Estimates, from a fitted model

In yttrium zirconium oxide (Y2Zr2O7), ML-estimated shear modulus is 90 GPa. The ML-estimated shear modulus of GaSn is 34.7 gigapascals (room temperature). We study the Y-Ho-Hg compound Y3HoHg2, whose ML-estimated Hill shear modulus is 28 gigapascals.